ML-DFT-r2SCAN predicts that Ba$_8$ThSi$_2$B$_2$Ru$_3$ [P$\bar{3}$m1, trigonal] has a plasma frequency of 1.92 eV. ML-DFT-r2SCAN predicts that intermetallic VFeRhZn [F$\bar{4}$3m, cubic] has a plasma frequency of 2.21 eV. ML-DFT-r2SCAN predicts that BaCa2Pd7Pt2 [R-3m] has a plasma frequency of 2.79 eV. ML-DFT-r2SCAN predicts that Zr7Ni14Sn3Au7 [R-3m] has a plasma frequency of 2.50 eV. ML-DFT-r2SCAN gives ScHfAl6 [P4/mmm] a plasma frequency of 5.36 eV. ML-DFT-r2SCAN gives intermetallic Ni$_2$Pd [Immm, orthorhombic] a plasma frequency of 6.44 eV. ML-DFT-r2SCAN predicts that filled β-Mn-type Pd$_2$Mo$_3$N has a plasma frequency of 1.32 eV. ML-DFT-r2SCAN predicts that Mn2In9Ag2Au4 [P-3m1] has a plasma frequency of 4.98 eV.